Output of a DFT surrogate for materials that may not exist (not first-principles results):

With ML-r²SCAN, we obtain for amorphous 44.9Al$_2$O$_3$–55.1GeO$_2$ (mol%) (remark: a learned potential made the glass) an energy of formation (E$_{form}$) of -2.70 eV per atom.
Calculations on amorphous Si68La32 oxide with ML-r²SCAN (remark: a learned potential made the glass) yield an energy of formation (E$_{form}$) of -3.19 eV per atom.
Calculations on amorphous 74.1SiO$_2$–17.6La$_2$O$_3$–8.2MgO (mol%) with ML-r²SCAN (remark: a learned potential made the glass) yield an energy of formation (E$_{form}$) of -3.18 eV per atom.
Calculations on a-Al$_{0.72}$Si$_{0.28}$O$_{1.172}$N$_{0.312}$ with ML-r²SCAN (remark: a learned potential made the glass) yield an energy of formation (E$_{form}$) of -2.62 eV per atom.
With ML-r2SCAN+D3, we obtain for a-As$_{49}$Pa$_{13}$Si$_{30}$Se$_8$ (remark: a learned potential made the glass) an energy of formation (E$_{form}$) of -0.47 eV per atom.
With ML-r²SCAN, we obtain for amorphous 69.9SiO$_2$–22.7Al$_2$O$_3$–7.4MgO (mol%) (remark: a learned potential made the glass) an energy of formation (E$_{form}$) of -2.97 eV per atom.
With ML-r2SCAN+D3, we obtain for a-As$_{46}$Ga$_{11}$S$_{37}$Se$_6$ (remark: a learned potential made the glass) an energy of formation (E$_{form}$) of -0.15 eV per atom.
With ML-r²SCAN, we obtain for a-Ta$_{0.52}$Si$_{0.28}$Y$_{0.2}$O$_{1.466}$N$_{0.463}$ (remark: a learned potential made the glass) an energy of formation (E$_{form}$) of -2.59 eV per atom.
With ML-r2SCAN+D3, we obtain for a-As$_{48}$Sn$_8$Te$_{44}$ (remark: a learned potential made the glass) an energy of formation (E$_{form}$) of 0.09 eV per atom.
Calculations on amorphous 86SiO$_2$–14TiO$_2$ (mol%) with ML-r²SCAN (remark: a learned potential made the glass) yield an energy of formation (E$_{form}$) of -2.94 eV per atom.
Calculations on a-Ge$_{22}$As$_{16}$Se$_{36}$Te$_{26}$ with ML-r2SCAN+D3 (remark: a learned potential made the glass) yield an energy of formation (E$_{form}$) of -0.03 eV per atom.
With ML-r²SCAN, we obtain for amorphous 95MgO–5TiO$_2$ (mol%) (remark: a learned potential made the glass) an energy of formation (E$_{form}$) of -2.75 eV per atom.
Calculations on amorphous Si77Sr12Ti11 oxide with ML-r²SCAN (remark: a learned potential made the glass) yield an energy of formation (E$_{form}$) of -3.00 eV per atom.
With ML-r²SCAN, we obtain for amorphous Ge60Al23Y13Sr4 oxynitride with 36% N (remark: a learned potential made the glass) an energy of formation (E$_{form}$) of -1.96 eV per atom.
With ML-r2SCAN+D3, we obtain for a-As$_{33}$Si$_{11}$Te$_{56}$ (remark: a learned potential made the glass) an energy of formation (E$_{form}$) of 0.09 eV per atom.
Calculations on amorphous Mg72As28 oxide with ML-r²SCAN (remark: a learned potential made the glass) yield an energy of formation (E$_{form}$) of -2.59 eV per atom.